formula, symmetry, method, result
HfScNb2Ge2, "P-6m2, no. 187", ML-DFT-r2SCAN, real part of the relative permittivity at 633 nm 4
Li2Y2Cu7SbP4, "Cm, no. 8", ML-DFT-r2SCAN, real part of the relative permittivity at 633 nm 11
Sr2CaBiO6, "P21/c, no. 14", ML-DFT-r2SCAN, interband part of Im ε(ω) at a photon energy of 1.25 eV 0.9
YSc2HfN4, "P4/mmm, no. 123", ML-DFT-r2SCAN, Debye temperature θD 700 K
Rb3Y2Zn2CoO7, Cm, ML-DFT-r2SCAN, elastic constant C66 29 GPa
Ta3Re2CoSi3, "P-62m, no. 189", ML-DFT-r2SCAN, R(633 nm) 52 %
Ca2InSbO6, "R3, no. 146", ML-DFT-r2SCAN, αe 1.7
Y4Si5Ru14(AsRu4), "Pm, no. 6", ML-DFT-HSE06, average volume per atom 15 A^3/atom